ML estimates:

crystal & space group & theory & result \\
\hline
C17H17NO4Zn & C2, #5 & ML-r2SCAN+rVV10 & elastic constant (C12) 9 GPa \\
InP/Zn0.3125Mg0.6875Se0.0625Te0.9375 on ZnTe(001) & - & ML-HSE06 + spin-orbit coupling & predicted first layer's gap 1.05 eV \\